Approximate values: calculated results with some random noise added.

Property: (+/0) CTL below the CBM; system: Li on Ga's site next to Zr on Ga's site in beta-Ga2O3 (C2/m); approximate HSE06 value: about 3.04 eV.
What does approximate HSE06 give for the (-/2-) CTL below the CBM of V_{O} in sinoite (Si2N2O)? 0.2 eV.
The entry for Sc on Zr's site next to Ta on Zr's site in monoclinic ZrO2 (P21/c) records the approximate HSE06 (2+/+) CTL below the CBM as 4.42 eV.
The predicted (+/0) CTL below the CBM for the (As_{Si} + C_{Si}) complex in diamond cubic Si (#227), using approximate HSE06, is 0.25 eV.
Q: What is the approximate HSE06 (5+/3+) CTL below the CBM for the (Li_{Ga} + N_{O}) complex in monoclinic Ga2O3 (remark: Li_Ga–N_O(+5) has rearranged away from the named sites; the host may rearrange around Li_Ga–N_O(+5); Li_Ga–N_O(+5) may not be converged)? A: 3.60 eV.
For a system consisting of the (As_{N} + P_{N}) complex in wurtzite GaN, the approximate HSE06 (+/0) CTL below the CBM is about 2.3 eV.
For the (-/2-) CTL below the CBM for Sr on Hf's site next to Ta on Hf's site in HfO2 (Pca21), the approximate HSE06 value is about 0.96 eV.
With the approximate HSE06 functional, the (3+/2+) CTL below the CBM for the (C_{Ga} + Mn_{Ga}) complex in α-GaN works out to 3.04 eV.
When W on Hf's site next to interstitial O in HfZrO4 (Pc, an ordered alloy) (remark: W_Hf–O_i(-5) may not be converged; some electrons of W_Hf–O_i(-5) may be the host's own; W_Hf–O_i(-6) may not be converged; some electrons of W_Hf–O_i(-6) may be the host's own) is treated with approximate HSE06, the (5-/6-) CTL below the CBM is 0.56 eV.
Modelling the (As_{N} + Be_{Ga}) complex in alpha-GaN (remark: As_N–Be_Ga can rearrange into a lower defect) with approximate HSE06, one finds that the (2+/+) CTL below the CBM is about 2.73 eV.
